ML-r²SCAN with HSE06 band edges predicts that Lu₅Si₃/Si(111), with interfacial La (remark: this method failed a lab check) has an n-type Schottky barrier height of 0.27 eV.

ML-r2SCAN predicts that crystalline TaTiC₂ on an a-Al₂O₃ substrate, with 4.5 O/nm² at the interface (remark: a learned potential made the glass) has an unrelaxed work of separation of 2.50 J/m^2.

ML-r2SCAN predicts that Ba₂GeSi₃ (Pnma) has a ΔEf of -0.47 eV per atom.

ML-r²SCAN+rVV10 with HSE06 band edges gives I4/mcm TiSb2(101) on I4/mmm Ba2PbO4(001) (remark: this method failed a lab check) an n-type Schottky barrier height of -0.20 eV.

ML-r2SCAN gives the (101) surface of SmAu2Si2 (I4/mmm) a vacuum work function of 3.21 eV.

ML-r2SCAN predicts that AgCd₂MnO₈H₄ (P1̄) has a bulk elastic modulus of 54 GPa.

ML-r²SCAN+rVV10 with HSE06 band edges gives a NbC(100) [Fm3̄m] contact to SrMg₂N₂(101̄1) [P3̄m1] (remark: this method failed a lab check) an n-type Schottky barrier height of 1.46 eV.

ML-r²SCAN+rVV10 predicts that amorphous Ge22Sr60S18 (remark: a learned potential made the glass) has a density of 3.82 g/cm³.

ML-r²SCAN+rVV10 with HSE06 band edges predicts that I-43d Y2C3(100) on Fm-3m K2S(111) (remark: this method failed a lab check) has an n-type Schottky barrier height of 0.23 eV.

ML-r²SCAN+rVV10 with HSE06 band edges gives a BaGeF₆(112̄0) [R3̄m]/FeSe₂(010) [Pnnm] stack a band offset VBM(BaGeF₆) − VBM(FeSe₂) of -5.72 eV.

ML-HSE06 gives Fr2ReF6 (P-3m1) an estimated VBM–CBM gap of 4.20 eV.

ML-r2SCAN predicts that OsTc₁₅Ti₃U₃ (P6̄2m) has a resistivity ρ at 300 K of 100 μΩ·cm.